# Estimates from a network trained on simulations for possibly hypothetical materials (not calculations)

In0.75Al0.25As0.3125P0.125Sb0.5625/Zn0.1875Cd0.8125Te interface on CdTe(110) by ML-HSE06 + SOC (remark: this method failed a lab check) => electron barrier from the first layer into the second 0.74 eV
Re3B in contact with Si(001), with interfacial Li by ML-r2SCAN with HSE06 band edges (remark: this method failed a lab check) => electron barrier 0.45 eV
Li4Au6Te5 in P31m by ML-r2SCANh => formation energy -0.50 eV per atom
LaAu5Ge2 in Immm by ML-DFT-r2SCAN => plasma frequency 4.52 eV
tetragonal Sc12Mg3Sn intermetallic in P4/mmm by ML-DFT-r2SCAN => formation energy -0.08 eV per atom
cubic Mg6SbAs3 in Ia-3 by ML-r2SCAN and r2SCAN+rVV10 => static dielectric constant 12.3
cubic Sb6Fe2O in Fm-3m by ML-DFT-r2SCAN => plasma frequency 2.26 eV
orthorhombic actinium tin silicide (Ac6SnSi) in Pmm2, (001) surface by an ML model of the study of adsorption in HSE06 (starting from r2SCAN+U's structures) => adsorption energy of CO by HSE06 -2.00 eV